Compound & Space group & Case & Functional & Heat-capacity-weighted anharmonic linewidth (% of frequency) \\
\hline
AgReCaBaO$_{6}$ & Fm$\bar{3}$m & at 300 K & ML-r2SCAN & 6.86 \\
Y2CdO4 & I4122 & at 300 K & ML-r2SCAN & 1.97 \\
La$_{6}$Ge$_{2}$W$_{2}$O$_{19}$ & R$\bar{3}$ & at 300 K & ML-r2SCAN & 2.68 \\
AuK$_{3}$Si$_{4}$ & Pmmn & at 300 K & ML-r2SCAN & 4.85 \\
Pb2CuPaS5 & Cmc21 & at 300 K & ML-r2SCAN & 5.52 \\
SrSbAsO6 & P4/n & at 300 K & ML-r2SCAN & 1.14 \\
SnAlGaMgN$_{4}$ & I$\bar{4}$ & at 300 K & ML-r2SCAN & 0.40 \\
CaSbAsO$_{6}$ & P312 & at 300 K & ML-r2SCAN & 0.98 \\
YLi$_{2}$KSi$_{6}$O$_{15}$ & Imma & at 300 K & ML-r2SCAN & 2.96 \\
Sn$_{2}$Sr$_{3}$O$_{7}$ & I4/mmm & at 300 K & ML-r2SCAN & 4.94 \\
In$_{3}$YBa$_{4}$Te$_{5}$Se$_{4}$ & P1 & at 300 K & ML-r2SCAN+rVV10 & 2.64 \\
Ba2CuSi2O7 & P-421m & at 300 K & ML-r2SCAN & 3.57 \\
Ba3YPrS6 & R-3c & at 300 K & ML-r2SCAN+rVV10 & 2.11 \\
Hf$_{2}$CaO$_{4}$ & Pbcm & at 300 K & ML-r2SCAN & 1.47 \\
Sc$_{2}$SiBi$_{2}$P$_{2}$O$_{13}$ & P4/nmm & at 300 K & ML-r2SCAN & 2.28 \\
CaN & C2/m & at 300 K & ML-r2SCAN+rVV10 & 2.08 \\
TlAg3TeS3I4 & I4mm & at 300 K & ML-r2SCAN+rVV10 & 7.90 \\
NiYb$_{2}$BaO$_{5}$ & Immm & at 300 K & ML-r2SCAN+U & 3.47 \\
Li3BaSr2Bi3 & P63/mcm & at 300 K & ML-r2SCAN+rVV10 & 1.64 \\
BiCs$_{4}$SbBr$_{12}$ & I4$_{1}$/amd & at 300 K & ML-r2SCAN+rVV10 & 7.10 \\
MnCo2Sb2(AsO4)6 & R-3 & at 300 K & ML-r2SCAN+U & 3.37 \\
PtNa$_{2}$Se$_{2}$ & Cmc2$_{1}$ & at 300 K & ML-r2SCAN & 3.90 \\
AlRb$_{2}$LiSe$_{4}$ & I$\bar{4}$ & at 300 K & ML-r2SCAN+rVV10 & 4.49 \\
ordered Si$_{0.5}$Ge$_{0.5}$Se$_{2}$ & P$\bar{4}$2c & at 300 K & ML-r2SCAN+rVV10 & 0.94 \\
RhKGeSeS$_{3}$ & C222$_{1}$ & at 300 K & ML-r2SCAN & 2.50 \\
Ho$_{5}$AgTe$_{8}$ & F$\bar{4}$3m & at 300 K & ML-r2SCAN+rVV10 & 2.27 \\
Ru$_{4}$HgK$_{3}$O$_{12}$ & R3 & at 300 K & ML-r2SCAN & 2.62 \\
BiCuTlF$_{12}$ & P2$_{1}$2$_{1}$2$_{1}$ & at 300 K & ML-r2SCAN+U & 5.65 \\
Sr2CrVO6 & Fm-3m & at 300 K & ML-r2SCAN+U & 2.16 \\
ZnErO$_{3}$ & P2$_{1}$ & at 300 K & ML-r2SCAN+U & 2.87 \\
TmBi2O4F & Cm & at 300 K & ML-r2SCAN & 4.12 \\
NiRbSe$_{4}$ & P4$_{2}$/n & at 300 K & ML-r2SCAN+rVV10 & 3.03 \\